Machine-learning estimates, not calculations

1. diamond cubic Si, Au(Si)–Pt(Si) center: ML-HSE06 binding energy Eb (energy released on pairing) for EF at the VBM 1.16 eV
2. monoclinic ZrO2, W(Zr)–Cu(i) center: estimated HSE06 binding energy Eb (energy released on pairing) for (W(Zr)-Cu(i))^{3+} from W(Zr)^{2+} + Cu(i)^{+} 0.07 eV
3. 4H-SiC (space group P63mc), Vac(C)–Na(i) center: estimated HSE06 binding energy Eb (energy released on pairing) for EF at midgap 0.81 eV
4. alpha-Al2O3, Ti(Al)–Ni(i) center: ML-HSE06 binding energy Eb (energy released on pairing) for (Ti(Al)-Ni(i))^{0} from Ti(Al)^{0} + Ni(i)^{0} 0.67 eV
5. polar orthorhombic HfO2 (space group Pca21), Ca(Hf)–Ta(Hf) center: estimated HSE06 binding energy Eb (energy released on pairing) for neutral defects 3.7 eV
6. zinc-blende GaAs, As(Ga)–Hf(Ga) center: ML-estimated HSE06 binding energy Eb (energy released on pairing) for (As(Ga)-Hf(Ga))^{+} from As(Ga)^{0} + Hf(Ga)^{+} 0.23 eV
7. hexagonal BN, C(B)–Hf(B) center: surrogate HSE06 (remark: shallow levels aren't counted) ε(0/-) − Ev 4.56 eV
8. zinc-blende ZnSe (space group F-43m), N on Se's site next to interstitial Mn: ML-estimated HSE06 (remark: shallow levels aren't counted) ε(+/0) − Ev 1.17 eV